Approximate values from a learned model for materials that may not exist (not first-principles results)

When trigonal Al2MoSc3C2 [No. 156] is calculated with ML-r2SCAN, the B/G is 1.43. When orthorhombic Al3Tl2NiY3 [No. 51] is calculated with ML-r2SCAN, the B/G is 1.51. We ran ML-r2SCAN on monoclinic Be3Ca2Sr4As6 [No. 8] and found that its B/G is 1.45. When Pd5Cu4Al [P4/mmm] is calculated with ML-r2SCAN, the B/G is 3.23. When TiNiSi-type AlPdY is calculated with ML-r2SCAN, the B/G is 3.03. When Ca5Ti15MnGaCo3 [P1] is calculated with ML-r2SCAN, the B/G is 2.09. We ran ML-r2SCAN+rVV10 on triclinic C5H9Al3FN2O12V3 [No. 2] and found that its B/G is 1.72. We ran ML-r2SCAN on hexagonal AuPd6Cu2Ga3V12 [No. 187] and found that its B/G is 2.64. When cubic HgIrRuSi [No. 216] is calculated with ML-r2SCAN, the B/G is 3.21. We ran ML-r2SCAN on TiTaBPd [F-43m] and found that its B/G is 2.88. We ran ML-r2SCAN on SrPd4SnP2 [P4/mmm] and found that its B/G is 3.33. When monoclinic GaBe2LiSe4 [No. 7] is calculated with ML-r2SCAN+rVV10, the B/G is 1.72. When Sn5Ge4 [I-4m2] is calculated with ML-r2SCAN, the B/G is 1.60. When Ti4SiC2Se [P-6m2] is calculated with ML-r2SCAN, the B/G is 1.39. We ran ML-r2SCAN on tetragonal ZnAg4Ni3 [No. 139] and found that its B/G is 3.12. We ran ML-r2SCAN+U on rhombohedral YbTi3P6O24 [No. 146] and found that its B/G is 1.37. We ran ML-r2SCAN on orthorhombic AlZn5V2 [No. 55] and found that its B/G is 1.48. When LaScAs2 [R-3m] is calculated with ML-r2SCAN, the B/G is 1.61. We ran ML-r2SCAN on monoclinic CuGa7V6MnGe5 [No. 5] and found that its B/G is 1.50. When AgCoTe2 [R-3m] is calculated with ML-r2SCAN, the B/G is 3.32. When RuCuZn2 [P4/mmm] is calculated with ML-r2SCAN, the B/G is 2.22. When tetragonal W3CuTa9Mg [No. 123] is calculated with ML-r2SCAN, the B/G is 2.95. When tetragonal Al4In2Ir4Eu [No. 121] is calculated with ML-r2SCAN, the B/G is 2.62. We ran ML-r2SCAN on Ni40P8Ru7Pt [I4mm] and found that its B/G is 2.46.